According to ML-r²SCAN+U and HSE06, Ti4Sc2Ba2O13 (C2/m, no. 12) has an ε_s of 31.9. At the ML-r²SCAN+rVV10 with HSE06 band edges level, the yttrium orthovanadate (110) (zircon type)–ruthenium (0001) interface shows a Φ_Bn of 0.52 eV. At the ML-DFT (r2SCAN) level, the (110) facet of Al4CO4 (Cmc2_1, no. 36) shows a Cl adsorption energy (r2SCAN) of -1.22 eV. At the ML-r²SCAN+D3 level, amorphous Ge7Sc8Se85 (remark: a learned potential made the glass) shows a formation energy per atom of -0.14 eV atom⁻¹. At the ML-r²SCAN+rVV10 with HSE06 band edges level, Fm-3m Pb(100) on Fm-3m Mg2Sn(111) (remark: this method failed a lab check) shows a Φ_Bn of 0.14 eV. At the ML-DFT (r2SCAN) level, PdNb3Si4 (P2_1/m, no. 11) shows an average linear thermal expansivity at room temperature of 8.0 ppm/K. According to ML-r²SCAN+rVV10 with HSE06 band edges, Pnma Ni2Si(001) on Pnma Ca2Ge(001) (remark: this method failed a lab check) has a Φ_Bn of 0.65 eV. According to ML-DFT (r2SCAN), the (121) facet of ordered Mg0.5Zn0.5Hf3Ti4N8 (Pmm2, no. 25) has a surface energy σ of 1.80 J/m^2. According to ML-DFT (r2SCAN), the (110) facet of RhGa3Sc4O12 (P1, no. 1) has a surface energy σ of 1.40 J/m^2. According to ML-DFT (r2SCAN), neutral Va_{O} in ZnTiSc2O (Pnma, no. 62) (in the oxygen-rich limit) has a formation energy E_f of 6.81 eV. According to ML-r²SCAN+rVV10, 1L-antimonene supported on lead (111) has an ideal work of separation (unrelaxed) of 0.42 J/m^2. At the ML-r²SCAN+rVV10 with HSE06 band edges level, 1L-SnSe supported on palladium ditelluride (remark: this method failed a lab check) shows a Φ_Bn of 1.09 eV. According to ML-HSE06 with spin–orbit coupling, an Al0.1875In0.8125P/AlSb0.5625As0.4375 heterostructure, pseudomorphic on InP(001) (remark: this method failed a lab check) has a valence band lineup (In0.8125Al0.1875P measured from AlAs0.4375Sb0.5625) of -0.56 eV. According to ML-r²SCAN+U, Mn3As4O14 (P1, no. 1) has a predicted band gap of 0.71 eV. At the ML-r²SCAN+rVV10 level, In3Lu2Na5Ba5Te10 (P3m1, no. 156) shows a hole effective mass of 0.72 m₀. At the ML-r²SCAN+rVV10 level, hexagonal molybdenum ditelluride (0001) with a CaMg2Sb2 (0001) overlayer, fit 2 (remark: this method failed a lab check) shows a work per unit area to separate the interface into two free surfaces of 0.38 J/m^2.